Output of a DFT surrogate for real and hypothetical materials (not simulated directly).

| Compound | Space group | Theory | Ionisation energy [eV] |
|---|---|---|---|
| (0001)-oriented trigonal Nb<sub>2</sub>Mn<sub>3</sub>ZnO<sub>9</sub> surface | P3c1 | ML-r²SCAN+U | 5.01 |
| (211)-oriented orthorhombic InBa<sub>2</sub>SbS<sub>5</sub> surface | Pnma | ML-r²SCAN+rVV10 | 4.94 |